Surrogate-model predictions

Interstitial Co next to interstitial Li in HfO2 in Pca21 was studied in ML-predicted HSE06, where its Eb for Co_i^+ + Li_i^+ ⇌ (Co_i–Li_i)^2+ (positive = bound) equals -0.02 eV.